Predictions of a model fitted to DFT for possibly hypothetical materials (not calculations):

formula & symmetry & case & method & remark & result \\
\hline
junction between strontium zirconate and Ba$_{0.5}$Sr$_{0.5}$Sn$_{0.75}$Ge$_{0.25}$O$_3$, coherently strained to (001)-oriented KTaO$_3$ & - & - & an ML model of a dielectric-dependent hybrid with spin–orbit coupling & this method failed a lab check & electron barrier from the first layer into the second layer -2.52 eV \\
AlAs0.625P0.375/In0.375Al0.625P on GaAs(001) & - & - & ML-HSE06 with spin–orbit coupling & this method failed a lab check & hole barrier from the first layer into the second layer 0.13 eV \\
hexagonal GaZr$_3$ & P6$_3$/mmc & neutral vacancy on the Ga sublattice ($\mathrm{V_{Ga}}$), μ_Ga at the Ga-rich limit & ML-r²SCAN & - & defect formation energy 3.61 eV \\
amorphous Si–Hf–Al–O (22.9 at.% Si, 6.5 at.% Hf, 4.8 at.% Al and 65.9 at.% O) & - & - & ML-r2SCAN with HSE06's shift & a learned potential made the glass; this method failed a lab check & predicted Tauc optical gap 6.32 eV \\
film of niobium carbide on zinc sulfide (001) & - & - & ML-r²SCAN & - & interface energy 0.37 J m-2 \\
film of Rh$_2$Si on aluminum nitride (10$\bar{1}$0) & - & - & ML-r2SCAN with HSE06 band edges & this method failed a lab check & Schottky barrier height for electrons 2.81 eV \\
monoclinic Ge$_2$As$_2$S$_7$ & Pc & - & ML-r²SCAN & - & m$_e$* 1.07 mₑ \\
CsCu2F7 & C2/c & - & ML-r²SCAN & - & ε$_s$ 6.7 \\
triclinic Ir$_2$Hg$_3$O$_6$ & P$\bar{1}$ & - & ML-HSEsol & - & predicted bandgap energy 0.55 eV \\
RbRhCr2O8 & Pnma & - & ML-r2SCAN+U & - & m$_e$* 3.1 mₑ \\
trigonal FrSbP$_2$O$_8$ & P$\bar{3}$ & - & ML-r²SCAN & - & ε$_s$ 6.6 \\
La6Er4Ti5Ni5O30 & P-1 & - & ML-r2SCAN+U and HSE06 & - & high-frequency dielectric constant 4.77 \\
triclinic Hf$_2$KCs$_3$O$_6$ & P$\bar{1}$ & - & ML-r²SCAN & - & m$_e$* 0.49 mₑ \\
La6YMg & P4/mmm & - & ML-r²SCAN & - & enthalpy of formation 0.00 eV/atom \\
rhombohedral CrTl$_2$RbF$_6$ & R$\bar{3}$ & - & ML-r2SCAN+U+rVV10 & - & predicted bandgap energy 3.70 eV \\
SnAg2AlS4 & I-42m & - & ML-r²SCAN & - & shear modulus G 12.0 GPa \\
Ba3As6O6N8 & P-3 & (11-21) surface, from the bulk band edges & ML-HSE06 & - & ionization potential (IP) 6.58 eV \\
amorphous SiSbTeSe (atomic ratio Si:Sb:Te:Se = 21:9:29:41) & - & - & ML-r2SCAN+D3 & a learned potential made the glass & predicted band gap E$_g$ excluding band-tail states 1.63 eV \\
amorphous Ge–Bi–Ti–O (22.3 at.% Ge, 8.7 at.% Bi, 3.8 at.% Ti and 65.2 at.% O) & - & - & ML-r²SCAN & a learned potential made the glass & DC dielectric constant 11.6 \\
orthorhombic YCuS$_2$(001)/orthorhombic AlInN$_2$(110) [wurtzite (10-10)] heterojunction & - & - & ML-r2SCAN+rVV10 with HSE06 band edges & - & hole barrier from the film into the substrate 0.62 eV \\
trigonal Cu$_8$VSi$_2$Te$_{11}$ (10$\bar{1}$0) & P321 & - & ML-r²SCAN & - & electron work function 4.95 eV \\
cubic BiSrCsO$_3$ & P2$_1$3 & - & ML-HSE06 & - & predicted bandgap energy 4.59 eV \\
NdPd2O4 & I41/a & - & ML-r²SCAN & - & K$_0$ 161 GPa \\
VMo8Mn & R-3m & - & ML-r²SCAN & - & shear modulus G 109 GPa \\